Compound; Method; Schottky barrier Φn [eV]
Ag(111)/MoO3(100) interface; ML-r2SCAN+rVV10 with HSE06 band edges; 0.41
Sn(100)/ZnO(10−10) interface; ML-r2SCAN+rVV10 with HSE06 band edges; -0.17
CuAu(101)/Sr2TiO4(001) interface; ML-r2SCAN+rVV10 with HSE06 band edges; 1.23
Re(0001)/NaF(110) interface; ML-r2SCAN+rVV10 with HSE06 band edges; 3.28
CuAu(101)/MgF2(100) interface; ML-r2SCAN+rVV10 with HSE06 band edges; 2.98
Nb(110)/LiNbO3(11−20) interface; ML-r2SCAN+rVV10 with HSE06 band edges; 0.76
Rh(111)/AlN(10−10) interface; ML-r2SCAN+rVV10 with HSE06 band edges; 3.43
Pd(001)/Li2SiO3(100) interface; ML-r2SCAN+rVV10 with HSE06 band edges; 3.72
La(001)/BaO(110) interface; ML-r2SCAN+rVV10 with HSE06 band edges; -0.15
Ga(010) on Ca-ended CaSnO3(010) (orthorhombic perovskite structure); ML-r2SCAN+rVV10 with HSE06 band edges; 0.35
CuPd(110)/CdF2(111) interface; ML-r2SCAN+rVV10 with HSE06 band edges; 0.77
Tl(0001)/ZnO(10−10) interface; ML-r2SCAN+rVV10 with HSE06 band edges; -0.03
Zn(0001)/CaSnO3(001) interface; ML-r2SCAN+rVV10 with HSE06 band edges; 0.61
Pb(001) on LaScO3(010) (orthorhombic perovskite structure); ML-r2SCAN+rVV10 with HSE06 band edges; 2.67
K(110)/Sc2O3(110) interface; ML-r2SCAN+rVV10 with HSE06 band edges; 1.18
W(110)/MgGa2O4(001) interface; ML-r2SCAN+rVV10 with HSE06 band edges; 1.22